ML-HSE06 gives tetragonal K4ZnF6 (P4/mnc) an estimated band gap of 7.1 eV.
ML-r2SCAN+rVV10 predicts that the cubic Laves phase PrPt2(111)/monoclinic Ni3Sn4(20-1) interface (remark: this method failed a lab check) has a work of separation of 2.7 J/m².
ML-r2SCAN predicts that tetragonal Sr2MgGa4Ge3 (P-4m2) has a formation energy of -0.4 eV per atom.
ML-r2SCAN+U gives triclinic NdLuTi2O7 (P-1) a mean electron effective mass of 5 electron masses.
ML-r2SCAN+rVV10 with HSE06 band edges predicts that CuZn(110) on Sc2Si2O7(110) (thortveitite structure) has an electron barrier of 1.9 eV.
ML-r2SCAN with HSE06's shift gives melt-quenched amorphous Si0.41B0.31Li0.28Ox (remark: a learned potential made the glass; this method failed a lab check) an estimated Tauc gap of 7.2 eV.
ML-r2SCAN+rVV10 gives the hexagonal Pr(0001)/rhombohedral PdCoO2(0001) interface (remark: this method failed a lab check) a work of separation of 5.4 J/m².
ML-r2SCAN predicts that monoclinic Ca2SnTiO6 (P21/c) (temp. 300 K) has an isotopically pure lattice thermal conductivity of 6 W/(m K).
ML-r2SCAN gives tetragonal LaAlCuZn (P4mm) a plasma frequency of 4.8 eV.
ML-HSE06 + SOC gives In0.6875Ga0.3125As0.0625P0.9375/InAs0.9375Sb0.0625 on In0.625Al0.375As(001) (remark: this method failed a lab check) an electron barrier from the first layer into the second of -0.5 eV.
ML-r2SCAN predicts that the (201) surface of MnGa (P4/mmm) has a work function of 4.3 eV.
ML-BEEF-vdW, on RPBE's structures predicts that the (0001) surface of rhombohedral Hf7Co6 (R-3m) has an adsorption energy of H by BEEF-vdW of -0.9 eV.
ML-r2SCAN predicts that MoPt2Si3 on InAlAs2(110) has an interface energy of 0.8 J/m².
ML-r2SCAN gives the (010) surface of RbLa4CuO8 (Cmmm) (from the bulk band edges) an ionization potential of 3.7 eV.
ML-r2SCAN+rVV10 with HSE06 band edges gives tetragonal K2PtCl4(201) on orthorhombic PbO(100), lattice match 2 a valence offset (film less substrate) of -0.8 eV.
ML-PBEsol + SOC predicts that tetragonal Y5Cd4Si10Ag6 (I4/mmm) has a resistivity at 300 K of 31 μΩ cm.